Estimates, from a fitted model

Columns: ML-estimated bulk modulus B [GPa]; ML-estimated room-temperature thermal conductivity [W/(m K)]; ML-estimated volume per atom [Å³]; ML-estimated highest phonon frequency [meV]
EuIF: 35 1.35 25.5 31
ZrCrFe: 140 13.3 15.06 37
GePd3Se5: 55 2.54 21.0 34
Mg0.72Mn0.28O: 160 10.6 9.90 59
MnAsPd: 90 7.5 16.09 28
LaNO4: 71 2.96 13.12 170
Ir0.6Rh3.4Os: 300 101 13.83 29
NaP0.4I0.6O3: 39 1.03 13.99 130
LiSc0.99Cr0.01GeO4: 120 4.74 11.12 100
Mn0.28Fe0.72O: 140 4.47 10.46 59
Ir3Mo3N: 380 10.9 13.45 62
BaReSn3H21: 15 1.44 11.78 250
Y4I3O4: 44 3.34 22.2 71
K2GeO3: 47 2.52 17.18 98
Ca0.97Hg0.03Te: 41 3.48 31.9 22
CaNiO6Sn2: 160 4.74 11.93 87